Within ML-r²SCAN, Ag2 F12 Rh3 Tl1 in I222 is found to have a r2SCAN gap without SOC of 1.16 eV. C20H18I4In4O2 in P-1 was studied in ML-r²SCAN, where its r2SCAN gap without SOC equals 2.46 eV. H3 Li4 Mg1 N3 in Imm2 was studied in ML-r²SCAN, where its r2SCAN gap without SOC equals 2.95 eV. Hf1 Ni4 Sb4 Zr2 in I-42m was studied in ML-r²SCAN, where its r2SCAN gap without SOC equals 0.83 eV. MgSe (magnesium selenide) in Pnma was studied in ML-r²SCAN, where its r2SCAN gap without SOC equals 2.98 eV. Within ML-r²SCAN, K3GdB3F15 in I4/mcm is found to have a r2SCAN gap without SOC of 6.34 eV. Within ML-r²SCAN, Cd3B7O13F in R3c is found to have a r2SCAN gap without SOC of 4.25 eV. Within ML-r²SCAN, CsBaTaS4 in P21/m is found to have a r2SCAN gap without SOC of 3.01 eV. Within ML-r²SCAN, CsSrCl<sub>3</sub> (cesium strontium chloride) in Pm-3m is found to have a r2SCAN gap without SOC of 5.89 eV. Within ML-r²SCAN, Ga31 O48 Y1 in P1 is found to have a r2SCAN gap without SOC of 2.98 eV. Within ML-r²SCAN, Ag1 Sc5 Te8 in F-43m is found to have a r2SCAN gap without SOC of 0.95 eV. Within ML-r²SCAN, Ba3Mg3Ge12Te16S4 in Pmn21 is found to have a r2SCAN gap without SOC of 0.99 eV.